# ML estimates for materials that may not exist

formula & method & specific interfacial energy [J m⁻²] \\
\hline
β-Ga₂O₃(100) contacted by MoNi₃ & ML-r2SCAN & 2.24 \\
RhO2 on Si(110), with segregated In & ML-r2SCAN & -5.81 \\
c-BN(001) contacted by Cr₃Si & ML-r2SCAN & 4.44 \\
InP(001) contacted by Nb₃Pb & ML-r2SCAN & -0.14 \\
β-Ga₂O₃(001) contacted by Ti₅Si₃ & ML-r2SCAN & -1.35 \\
3C-SiC(110) contacted by MgRh & ML-r2SCAN & 1.55 \\
GaAs(001) contacted by Ta & ML-r2SCAN & 0.39 \\
AlGaAs₂(001) contacted by Sm & ML-r2SCAN & -3.07 \\
Si(111) contacted by ErH₂ & ML-r2SCAN & 0.48 \\
CaPb3 on AlN(0001) & ML-r2SCAN & 1.34 \\
ZnS(110) contacted by PdSn₄ & ML-r2SCAN & 0.74 \\
AlAs(001) contacted by Ti₃Pd₅ & ML-r2SCAN & 0.50 \\
H-terminated diamond(111) contacted by AuZn & ML-r2SCAN & -0.43 \\
ZnS(001) contacted by HfB₂ & ML-r2SCAN & 0.90 \\
InAlAs₂(110) contacted by Pt₃Pb & ML-r2SCAN & -0.44 \\
InGaAs₂(110) contacted by NbAl₃ & ML-r2SCAN & 1.24 \\
V3B2 on N-terminated diamond(001) & ML-r2SCAN & 2.62 \\
ZnTe(110) contacted by Pd₂B & ML-r2SCAN & 0.64 \\
3C-SiC(110) contacted by ZrPt₃ & ML-r2SCAN & 1.70 \\
Ge(110) contacted by Tl & ML-r2SCAN & 0.72 \\
Si(001) contacted by YRh₂ & ML-r2SCAN & -0.69 \\
TiAl3 on AlSb(001) & ML-r2SCAN & 1.23 \\
AlAs(110) contacted by NbRh & ML-r2SCAN & 0.65 \\
LaGa2 on Ga2AsSb(001) & ML-r2SCAN & 0.14 \\
ZnS(110) contacted by Ru₂B₃ & ML-r2SCAN & 1.48 \\
Pt2Sn3 on Ge(001) & ML-r2SCAN & 0.68 \\
AlGaAs₂(001) contacted by Er₅Si₃ & ML-r2SCAN & -0.75 \\
AlGaN₂(0001) contacted by CoSi₂ & ML-r2SCAN & 1.45 \\
CdTe(001) contacted by Nb₂AlC & ML-r2SCAN & 0.47 \\
Tm on InAlAs2(110) & ML-r2SCAN & -2.93 \\
InP(110) contacted by YB₁₂ & ML-r2SCAN & 1.63 \\
SiGe(001) contacted by Ti₃SiC₂ & ML-r2SCAN & 0.58 \\